Surrogate-model predictions

Ni₃P(100)/Li(110) stack; ML-predicted r2SCAN+rVV10; work of separation 2.4 J/m²
AgAuF₄(100)/TlBr(100) stack; ML-predicted r2SCAN+rVV10; work of separation 0.3 J/m²
Pd₃S(110)/CsS(011) stack; ML-predicted r2SCAN+rVV10 (remark: this method failed a lab check: work of separation); work of separation 0.8 J/m²
Nb₃Te₄(101̄0)/PbTi₃O₇(100) stack; ML-predicted r2SCAN+rVV10 (remark: this method failed a lab check: work of separation); work of separation 1.4 J/m²
Ni₂In₃(0001)/hexagonal Si₃N₄(101̄0) stack; ML-predicted r2SCAN+rVV10 (remark: this method failed a lab check: work of separation); work of separation 2 J/m²
LiTl(111)/wurtzite CuI(0001)B stack; ML-predicted r2SCAN+rVV10 (remark: this method failed a lab check: work of separation); work of separation 0.5 J/m²
Cu₃Al(100)/YGe(001) stack; ML-predicted r2SCAN+rVV10; work of separation 2.1 J/m²
LuIr₂(111)/CaTe(100) stack; ML-predicted r2SCAN+rVV10 (remark: this method failed a lab check: work of separation); work of separation 1.6 J/m²
Ir(001) coating on YAlO₃(010); ML-predicted r2SCAN+rVV10 (remark: this method failed a lab check: a work of adhesion's change between two substrates); work of separation 2.3 J/m²
NiSi(001)/LiCl(100) stack; ML-predicted r2SCAN+rVV10 (remark: this method failed a lab check: work of separation); work of separation 0.4 J/m²
Ni₃N(101̄1)/NbAs(101) stack; ML-predicted r2SCAN+rVV10; work of separation 3.5 J/m²
BaAg₅(112̄1)/Rb₂PtC₂(101̄0) stack; ML-predicted r2SCAN+rVV10 (remark: this method failed a lab check: work of separation); work of separation 0.5 J/m²
CsPbCl₃(100)/FeP₂(101) stack; ML-predicted r2SCAN+rVV10; work of separation 0.6 J/m²
LaPb₃(110)/InP(110) stack; ML-predicted r2SCAN+rVV10 (remark: this method failed a lab check: work of separation); work of separation 1.1 J/m²
HfIr₃(110)/Pd₄Se(100) stack; ML-predicted r2SCAN+rVV10; work of separation 4.5 J/m²
NiSi(011)/YSe(100) stack; ML-predicted r2SCAN+rVV10; work of separation 1.8 J/m²